Machine-learning estimates for possibly hypothetical materials (not calculations)

With ML-r2SCAN+rVV10, we obtain for amorphous Te9Se91 (remark: a learned potential made the glass) a dens. of 4.37 g cm⁻³.
Calculations on Ba2GdCl7 (P21/c) with ML-r2SCAN+rVV10 and HSE06 yield a static dielectric constant ε$_0$ of 9.1.
Calculations on a-Ga$_{21}$Sb$_{14}$Ge$_{21}$Si$_{44}$ with ML-r2SCAN+rVV10 (remark: a learned potential made the glass) yield an energy of formation ΔE$_f$ of 0.13 eV per atom.
With ML-hybrid DFT (HSE06), we obtain for Na2Ir2RhS4 (Fmmm) an estimated band gap of 0.00 eV.
With ML-DFT (PBEsol), we obtain for tetragonal MnRhIn$_2$ (I4/mmm, no. 139) an estimated band gap of 0.00 eV.
Calculations on the rock-salt potassium fluoride (100)/tetragonal bismuth oxyiodide (001) interface with ML-r2SCAN+rVV10 with HSE06 band edges yield a valence band step from BiOI to KF of -1.02 eV.
With ML-DFT (r2SCAN), we obtain for an isolated Ba impurity in hexagonal close-packed elemental sodium a solution enthalpy referenced to the pure solute element of 0.32 eV.
With ML-DFT (r2SCAN), we obtain for tetragonal NbCuAl$_4$(115) surface (P4/mmm, no. 123) a workfunction of 4.43 eV.